{"formula": "cesium telluride Cs2Te", "sg": "Pnma", "xc": "ML-r2SCAN+rVV10", "remark": "without LO-TO splitting", "top optical phonon [cm⁻¹]": 107}
{"formula": "gadolinium palladium silicide GdPdSi", "sg": "P6_3/mmc", "xc": "ML-r2SCAN meta-GGA", "remark": "without LO-TO splitting", "top optical phonon [cm⁻¹]": 310}
{"formula": "NaAlSi2O6", "sg": "C2/c", "xc": "ML-r2SCAN+U", "remark": "without LO-TO splitting", "top optical phonon [cm⁻¹]": 1092}
{"formula": "C2H12ClBiNa2O8P2", "sg": "P2_1/m", "xc": "ML-r2SCAN+rVV10", "remark": "without LO-TO splitting", "top optical phonon [cm⁻¹]": 3529}
{"formula": "Ca4LaMg4Sc3Sb4O24", "sg": "P-1", "xc": "ML-r2SCAN meta-GGA", "remark": "without LO-TO splitting", "top optical phonon [cm⁻¹]": 752}
{"formula": "HfOS", "sg": "P213", "xc": "ML-r2SCAN meta-GGA", "remark": "without LO-TO splitting", "top optical phonon [cm⁻¹]": 599}
{"formula": "ordered Zn1.5Cd1.5CuTe1.5Se2.5", "sg": "Cc", "xc": "ML-HSEsol", "remark": "without LO-TO splitting", "top optical phonon [cm⁻¹]": 220}
{"formula": "Sc2TaTi4Ge2O17", "sg": "Cc", "xc": "ML-r2SCAN0", "remark": "without LO-TO splitting", "top optical phonon [cm⁻¹]": 869}
{"formula": "palladium nitride PdN2", "sg": "Pa-3", "xc": "ML-r2SCAN meta-GGA", "remark": "without LO-TO splitting", "top optical phonon [cm⁻¹]": 1468}
{"formula": "Sc-Mn-Ga compound ScMn2Ga2", "sg": "I4/mmm", "xc": "ML-r2SCAN meta-GGA", "remark": "without LO-TO splitting", "top optical phonon [cm⁻¹]": 258}
{"formula": "indium chromium oxide In31CrO32", "sg": "I4mm", "xc": "ML-r2SCAN meta-GGA", "remark": "without LO-TO splitting", "top optical phonon [cm⁻¹]": 604}
{"formula": "SrCaCuO2I2", "sg": "I4mm", "xc": "ML-r2SCAN+U", "remark": "without LO-TO splitting", "top optical phonon [cm⁻¹]": 518}